# Surrogate-model predictions for known or invented materials (not calculations)

We ran ML-r²SCAN on YCoZnSi₂ in I-4m2 and found that its Drude plasma frequency is 3.4 eV. We ran ML-r2SCAN+rVV10 with HSE06 band edges on the cubic RbCaF₃(110)/rhombohedral MgCN₂(01-12) heterointerface and found that its valence band offset (RbCaF₃ relative to MgCN₂) is -3.8 eV. We ran ML-r2SCAN with hybrid band edges on amorphous Si0.8Mg0.2O1.8 on SiGe (remark: a learned potential made the glass; this method failed a lab check) and found that its conduction band offset (Si₀.₈Mg₀.₂O₁.₈ relative to SiGe) is 3.3 eV. We ran ML-r2SCAN with HSE06's shift on germanium silicon niobium oxide glass (Si/(Ge+Si+Nb) = 0.37, Nb/(Ge+Si+Nb) = 0.06) (remark: a learned potential made the glass; this method failed a lab check) and found that its estimated Tauc gap is 5.4 eV. We ran ML-r²SCAN on Sc₃TmHg₃ in Cm and found that its ΔHf is -0.4 eV/atom. We ran ML-r²SCAN on amorphous Si79Al13Zr8 oxynitride with 22% N (remark: a learned potential made the glass) and found that its total dielectric constant (electronic + ionic) is 6.0. We ran ML-r²SCAN on the InGaAs₂(001)/TiAl interface and found that its interfacial energy is 0.3 J m-2. We ran ML-r²SCAN on Gd₅CoW in C2/c and found that its estimated VBM–CBM gap is 0.0 eV. When Ti2Ag in I4/mmm is calculated with ML-r2SCAN, quasi-harmonic to first order, the r²SCAN orientation-averaged coefficient of linear thermal expansion at 300 K is 10 ppm/K. When a (010)-oriented CuNi₂(AsO₄)₂ surface in P2₁/c (from the bulk band edges) is calculated with ML-r2SCAN+U, the ionization potential is 7.7 eV. When Dy₂Co₃Os in P6₃/mmc is calculated with ML-revTPSS (remark: 4f levels left out), the estimated VBM–CBM gap is 0.0 eV. When HfLuON glass (26.8 at.% Hf, 10.4 at.% Lu, 50.3 at.% O and 12.6 at.% N) is calculated with ML-r2SCAN+rVV10 (remark: a learned potential made the glass), the energy of formation ΔEf is -3.3 eV/atom.